* NaPt3Si2 (Imma): ML-DFT-r2SCAN estimated band gap Eg 0.00 eV
* Fr2CsInCl6 (Fm-3m): ML-r2SCAN+rVV10 estimated band gap Eg 4.27 eV
* LaPuN3 (P-1): ML-DFT-r2SCAN estimated band gap Eg 0.33 eV
* C7H8O2S2 (P2_1/c): ML-r2SCAN+rVV10 estimated band gap Eg 2.73 eV